{"formula": "Sr2Ag4Zn", "sg": "C2/m", "xc": "ML-r2SCAN meta-GGA", "plasma energy [eV]": 4.10}